Rough figures, taken from calculations and perturbed at random.

The approximate HSE06 hybrid DFT prediction for the pair binding energy for neutral pair from neutral constituents (positive means attraction) of the (B_Si–H_i) defect complex in 4H-SiC (#186) is 3.79 eV.
The predicted pair binding energy for neutral pair from neutral constituents (positive means attraction) for the (P_Si–H_i) defect complex in 4H-SiC (#186), using approximate HSE06 hybrid DFT, is 2.34 eV.
What does approximate HSE06 hybrid DFT give for the pair binding energy for neutral pair from neutral constituents (positive means attraction) of the (N_S–N_S) defect complex in 2H-WS2 (#194)? 0.05 eV.
Estimated pair binding energy for neutral pair from neutral constituents (positive means attraction) for the (B_Al–Be_Al) defect complex in AlN (approximate HSE06 hybrid DFT): about 0.26 eV.
Method: approximate HSE06 hybrid DFT; property: pair binding energy for neutral pair from neutral constituents (positive means attraction); structure: the (Ge_Si–P_Si) defect complex in β-Si3N4; value: 0.56 eV.
